{"formula": "CsThSc5Sb2Te3", "sg": "P4/mmm", "xc": "ML-r2SCAN meta-GGA", "predicted energy gap [eV]": 0.00}
{"formula": "lanthanum oxide (La2O3)", "sg": "No. 185", "xc": "ML-HSE06 hybrid DFT", "predicted energy gap [eV]": 4.84}
{"formula": "Fm-3m Al(111) on Pnma Sr2Ge(001)", "xc": "ML-r²SCAN+rVV10 with HSE06 band edges", "remark": "this method failed a lab check", "n-type SBH [eV]": 0.46}
{"formula": "nickel niobium oxide (Ni2Nb2O7)", "sg": "No. 4", "xc": "ML-r²SCAN, quasi-harmonic to first order", "r²SCAN orientation-averaged coefficient of linear thermal expansion at room temperature [ppm/K]": 7.1}
{"formula": "MgEr2Se4 spinel", "case": "Zr_Er", "xc": "ML-r²SCAN+rVV10 with HSE06 band edges", "remark": "further charges may be stable; 4f levels left out", "E(0/+) - E_VBM [eV]": 1.77}
{"formula": "Y3PtIn3Sn2", "sg": "P-62m", "xc": "ML-r2SCAN meta-GGA", "E_form [eV per atom]": -0.76}
{"formula": "NdPt2Ge2", "sg": "I4/mmm", "case": "(001) surface", "xc": "ML-r2SCAN meta-GGA", "specific surface energy [J m-2]": 1.28}
{"formula": "Ta-Nb-Mo compound TaNbMo", "sg": "No. 42", "case": "(112) surface", "xc": "ML-r²SCAN+rVV10", "vacuum work function [eV]": 4.69}
{"formula": "Nb2Ba4TeO12", "sg": "No. 160", "case": "N_O", "xc": "ML-r²SCAN with HSE06 band edges", "remark": "further charges may be stable", "E(−/0) - E_VBM [eV]": 1.61}
{"formula": "Li-Ni compound Li2Ni3", "sg": "No. 194", "xc": "ML-r2SCAN meta-GGA", "E_form [eV per atom]": 0.05}
{"formula": "CoZr4CeGe2B4", "sg": "No. 10", "case": "(10-1) surface", "xc": "ML-r2SCAN meta-GGA", "vacuum work function [eV]": 3.41}
{"formula": "Mo(Zn) alloy at 450 K", "xc": "ML-r2SCAN meta-GGA", "ΔG_seg (bulk → GB) [eV]": -0.56}
{"formula": "P63/mmc YCuO2(10-10) on P4/nmm PbClF(001)", "xc": "ML-r²SCAN+rVV10", "remark": "this method failed a lab check", "work of separation (WoS) [J m-2]": 0.49}
{"formula": "PbGeSO6", "sg": "No. 75", "xc": "ML-r2SCAN meta-GGA", "isotropic average of the lattice thermal conductivity tensor at room temperature without isotopic disorder (phonon Boltzmann equation, r2SCAN meta-GGA) [W/m-K]": 2.09}
{"formula": "ZrNbFeB3", "sg": "P3m1", "xc": "ML-r2SCAN meta-GGA", "E_form [eV per atom]": -0.66}
{"formula": "Na4Mg3H10", "sg": "Cmce", "xc": "ML-HSE06 hybrid DFT", "predicted energy gap [eV]": 4.55}
{"formula": "niobium thallium vanadium oxide (Nb3Tl2V3O18)", "sg": "No. 15", "xc": "ML-r2SCAN meta-GGA", "average electron effective mass [m_0]": 1.81}
{"formula": "Sr3SiAs4", "sg": "No. 62", "xc": "ML-r²SCAN+rVV10", "average electron effective mass [m_0]": 0.85}
{"formula": "aluminum sulfide (Al2S)", "sg": "No. 164", "xc": "ML-HSE06 hybrid DFT", "E_form [eV per atom]": -0.42}
{"formula": "In2GeSe", "sg": "No. 122", "xc": "ML-r2SCAN meta-GGA", "E_form [eV per atom]": -0.33}
{"formula": "YSbSe3", "sg": "No. 11", "case": "vanadium substitutional on Y", "xc": "ML-DD-RSH-CAM", "remark": "further charges may be stable", "E(−/0) - E_VBM [eV]": 0.49}
{"formula": "amorphous (Ta2O5)0.361(HfO2)0.381(PbO)0.259", "xc": "ML-r²SCAN with HSE06's shift", "remark": "a learned potential made the glass; this method failed a lab check", "predicted Tauc-plot optical bandgap [eV]": 4.41}
{"formula": "Zn3EuCsSe2S3", "sg": "No. 87", "xc": "ML-r²SCAN+rVV10", "remark": "without LO-TO splitting", "ω_max(Γ) [cm^-1]": 322}
{"formula": "I4/mmm In(101)/Fm-3m HfC(100) interface", "xc": "ML-r²SCAN+rVV10", "remark": "this method failed a lab check", "work of separation (WoS) [J m-2]": 1.55}